Estimates, from a fitted model

Columns: ML-estimated band gap [eV]; ML-estimated mean atomic volume [Å³]; ML-estimated ε_∞; ML-estimated thermal conductivity [W/mK]
Tl2ZnGeSe4: 1.49, 26.2, 8.5, 0.53
MnC2N2O2: 4.59, 13.02, 2.98, 3.7
LiBr0.8Cl0.2: 7.46, 20.3, 3.05, 1.3
Ag2MgGeSe4: 1.85, 25.2, 6.5, 0.51
AgAl5S8: 3.33, 20.7, 4.91, 2.3
Y4AlSbS9: 2.14, 21.8, 6.6, 0.9
LuI3O9: 4.23, 15.03, 4.07, 1.2
SbSCl: 2.27, 25.1, 7.5, 1.2
N2Mo(HgO2)6: 2.93, 14.99, 4.41, 0.8
Rb3Te8: 0.88, 38.9, 11.5, 0.75
Li9Y3TlCl21: 4.53, 22.3, 2.93, 0.9
AgBiW2O8 (C2/m, No. 12): 2.95, 13.59, 5.4, 1.3
TiCr2S4: 0.50, 16.87, 11.6, 2.0
TlIn3Te5: 1.08, 34.5, 9.3, 0.46
GdIn2BrO4: 3.30, 16.08, 4.27, 2.9
Cu3P3Rh3SeO18: 2.14, 11.40, 4.15, 4.1
Ce3AgGeS7: 2.26, 22.7, 6.0, 1.0
CsLaTe3Hg: 1.87, 39.0, 6.7, 0.47
Ba0.2Pb0.8Sc2O4: 3.79, 13.32, 4.89, 2.3
Ge0.6Sn0.4S: 1.37, 22.4, 11.5, 1.0
FePSe2S2: 1.42, 22.5, 7.3, 2.9
K2TlRhF6: 3.08, 17.12, 2.53, 0.79
Cs5Sb5Se12: 1.61, 35.3, 6.4, 0.67
KSiO6: 5.10, 14.30, 2.33, 2.1